Task: estimate the ML-r2SCAN result for Sr2Fe3O3S2 in Pbam (remark: without LO-TO splitting).
Answer: top optical phonon 540 cm⁻¹

Task: estimate the ML-r2SCAN result for RbHfAsS in P4/nmm (remark: without LO-TO splitting).
Answer: top optical phonon 324 cm⁻¹